Estimates for ideal, clean interfaces

ML-r2SCAN+rVV10 run on TiAl(101) on top of TiAl-ended Ti3AlC(111) (antiperovskite type) (remark: this method has passed no lab check, and failed one on pairs that react) finished: work of separation = 3.98 J/m²